ML-r²SCAN gives amorphous Si41Al34Ta25 oxide (remark: a learned potential made the glass) an estimated gap with tail states of 3.77 eV. ML-HSE06 gives glassy Te₀.₇₉Si₀.₁₃Ge₀.₀₈ (remark: a learned potential made the glass) an estimated gap without tail states of 1.39 eV. ML-r²SCAN gives glassy Si₀.₅Ti₀.₃Sr₀.₂O₁.₈ (remark: a learned potential made the glass) an estimated gap with tail states of 3.31 eV. ML-HSE06 predicts that glassy Mg₀.₇₉Ta₀.₁₁Y₀.₁Ox (remark: a learned potential made the glass) has an estimated gap with tail states of 4.72 eV. ML-r²SCAN gives glassy silicon yttrium oxynitride (Si₀.₈₈Y₀.₁₂O₁.₆₆₃N₀.₁₈₅) (remark: a learned potential made the glass) an estimated gap with tail states of 4.05 eV. ML-r2SCAN+D3 gives glassy Se₀.₄₇Ge₀.₂₃As₀.₁₈Si₀.₁₂ (remark: a learned potential made the glass) an estimated gap without tail states of 1.60 eV. ML-HSE06 predicts that amorphous Sb49Si9Te42 (remark: a learned potential made the glass) has an estimated gap without tail states of 1.24 eV. ML-r²SCAN predicts that glassy Si₀.₆₂Sr₀.₂₉Y₀.₀₉O₁.₆₇ (remark: a learned potential made the glass) has an estimated gap with tail states of 4.45 eV. ML-HSE06 gives glassy Si₀.₆₃La₀.₃₇O₁.₈₁ (remark: a learned potential made the glass) an estimated gap with tail states of 5.80 eV. ML-r²SCAN gives glassy Ge₀.₅₆Mg₀.₄₄O₁.₅₆ (remark: a learned potential made the glass) an estimated gap with tail states of 3.51 eV. ML-HSE06 predicts that amorphous Sb52Ga13Te35 (remark: a learned potential made the glass) has an estimated gap without tail states of 1.23 eV. ML-r²SCAN gives amorphous Ge oxynitride with 27% N (remark: a learned potential made the glass) an estimated gap with tail states of 2.58 eV.